ML-r2SCAN+rVV10 predicts that neutral V_S in Cs2S3Sr2 in C222 (S-rich regime) has a formation energy E_f of 4.89 eV. ML-DFT-r2SCAN predicts that amorphous ZrO2 covered by ZrAl, with 2 O/nm² at the interface (remark: a learned potential made the glass; this method failed a lab check) has a WF_eff of 3.69 eV. ML-DFT-r2SCAN predicts that thallium in copper at 450 K has a grain-boundary segregation free energy ΔG_seg of -0.76 eV. ML-r2SCAN+U and HSE06 predicts that Co3O5Zr in P63mc has an ε∞ of 4.48.